ML-r2SCAN predicts that orthorhombic Y13Sc3Hg3Te2Se18 (space group Pnma) has a single-crystal elastic constant C13 of 41 GPa. ML-r2SCAN gives monoclinic Ca3HfSn2As6 (space group C2/m) a reflectance at the local minimum of the reflection spectrum of 37.6 %. ML-r2SCAN gives orthorhombic ErAuP (space group Pnma) a ρλ figure of merit along the worst transport axis of 32.4 ×10⁻¹⁶ Ω m². ML-r2SCAN gives HfNi4Ir (space group F-43m) an imaginary dielectric function ε_2 (interband only) at 2 eV of 24.1.